Estimated by a model fitted to DFT

Crystal  Theory  Remark  Work of separation [J m-2]
P63/mmc La(0001) on R-3c NaNO3(0001)  ML-r2SCAN+rVV10  this method failed a lab check: work of separation  3.5
CaO(100) deposited on Sr3Ti2O7(001)  ML-r2SCAN+rVV10  -  0.6
Ni(111) deposited on NiO(100)  ML-r2SCAN+rVV10  this method failed a lab check: work of separation  1.3
Na2HgO2(001) deposited on SnO2(100)  ML-r2SCAN+rVV10  -  0.4
Nb3Au(111) deposited on Ti2O(0001)  ML-r2SCAN+rVV10  -  4.2
P-3m1 Sc2C(0001) on F-43m GaN(110)  ML-r2SCAN+rVV10  this method failed a lab check: work of separation  3.1
Al3Sc(111) on MoO2(−101) (tugarinovite structure)  ML-r2SCAN+rVV10  this method has passed no lab check, and failed one on pairs that react  2.6
Pd7Se4(010) deposited on Cd(0001)  ML-r2SCAN+rVV10  -  1.9